Machine-learning estimates for materials that may not exist:

compound  space group  theory  plasma energy [eV]
Zr9Sc3Ta3Ti  P63/mmc, no. 194  ML-r²SCAN  2.18